{"formula": "zirconium cobalt silicide (ZrCoSi)", "sg": "Pnma, No. 62", "xc": "ML-r2SCAN", "estimated band gap [eV]": 0.00}
{"formula": "lithium hexatitanate (20-1) surface", "sg": "C2/m, No. 12", "xc": "ML-r²SCAN+rVV10", "surface energy [J m-2]": 0.87}
{"formula": "amorphous Zr–Hf–O–N (22.9 at.% Zr, 11.3 at.% Hf, 60.5 at.% O and 5.3 at.% N)", "xc": "ML-r²SCAN+rVV10", "remark": "a learned potential made the glass", "Young modulus [GPa]": 146}
{"formula": "intermetallic Ba3Al4In4 (001) surface", "sg": "Immm, No. 71", "xc": "ML-r2SCAN", "electron work function [eV]": 2.72}
{"formula": "amorphous Ga26Sb31Ge9Se29Te5", "xc": "ML-r²SCAN+D3", "remark": "a learned potential made the glass", "estimated Eg excluding tail states [eV]": 1.31}
{"formula": "β-Al1.25In0.25Ga0.5O3/β-AlIn0.25Ga0.75O3 heterostructure, (010) orientation, at the in-plane lattice constant of β-Al0.5Ga1.5O3", "xc": "an ML model of a dielectric-dependent hybrid with spin–orbit coupling", "remark": "this method failed a lab check", "conduction band offset ΔEc (positive if lower in β-Al1.25In0.25Ga0.5O3) [eV]": -0.14}
{"formula": "GdBi4AsO10", "sg": "P-4m2, No. 115", "case": "O self-interstitial (O(i))", "xc": "ML-r²SCAN with HSE06 band edges", "remark": "further charges may be stable", "trap level Et − Ev (0/−) [eV]": 1.16}
{"formula": "HfPt5In2", "sg": "I4/mmm", "xc": "ML-r2SCAN", "ΔHf [eV per atom]": -0.79}
{"formula": "c-BN(001) with a Hf5Si3 overlayer", "xc": "ML-r²SCAN with HSE06 band edges", "remark": "this method failed a lab check", "Ec − EF at the interface [eV]": 3.11}
{"formula": "yttrium oxychloride", "sg": "P4/nmm, No. 129", "xc": "ML-r2SCAN", "remark": "without LO-TO splitting", "ω_max(Γ) [cm-1]": 529}
{"formula": "Pd(111)/YTaO4(010) interface", "xc": "ML-r²SCAN+rVV10 with HSE06 band edges", "Ec − EF at the interface [eV]": 1.75}
{"formula": "Cu2MgSiTeS3", "sg": "Cm, No. 8", "xc": "ML-r2SCAN", "high-frequency dielectric constant ε∞ (r2SCAN)": 6.80}